TaVCdO4 (tantalum vanadium cadmium oxide) (P-42m, No. 111) | ML-r²SCAN+U | modulus of elasticity 154 GPa
InRuGe (indium ruthenium germanide) (Pnma, No. 62) | ML-r2SCAN meta-GGA | modulus of elasticity 152 GPa
La3AlSe2 (lanthanum aluminum selenide) (Immm, No. 71) | ML-r²SCAN+rVV10 | modulus of elasticity 85 GPa
HfTiSnC (hafnium titanium tin carbide) (P-3m1, No. 164) | ML-r2SCAN meta-GGA | modulus of elasticity 239 GPa
BePtO4 (beryllium platinum oxide) (I41md, No. 109) | ML-r²SCAN+U | modulus of elasticity 245 GPa
Hf3Zn3Mo intermetallic (Fd-3m, No. 227) | ML-r2SCAN meta-GGA | modulus of elasticity 177 GPa
Ba5Sn2P6 (barium tin phosphide) (Pbam, No. 55) | ML-r²SCAN+rVV10 | modulus of elasticity 61 GPa
ZrPt3Si2 (C2/m) | ML-r2SCAN meta-GGA | modulus of elasticity 196 GPa